Estimates, from a fitted model

Columns: ML-estimated band gap [eV]; ML-estimated modulus of elasticity [GPa]; ML-estimated total thermal conductivity [W/(m K)]; ML-estimated highest Γ-point phonon frequency [cm⁻¹]; ML-estimated melting point [K]
Cd4P2I2.55Br0.45 | 2.09 38.7 0.70 330 939
Fe0.6Zn0.4S | 1.54 78 3.35 381 1434
Sr3Y3(Cu3O7)2 | 1.52 177 4.84 608 1686
Sr0.7Eu0.3S2 | 1.70 62 1.66 435 1342
ScTaAg2S5 | 1.42 68 0.83 404 1396
InI0.09Br0.91 | 2.02 22.8 0.427 118 559
Rb2SiWO6 | 3.84 70 1.75 1131 1310
Cu3Bi6S10As | 0.85 51 0.52 326 894